# Surrogate-model predictions for materials that may not exist (not first-principles results)

When Ca8CuAl2 [C2/m] is calculated with ML-r²SCAN, the R(650 nm) is 60 %. We ran ML-r2SCAN+rVV10 on CaZnF<sub>4</sub>(001)/PbSe(100) and found that its interface dipole Δ is 0.1 eV.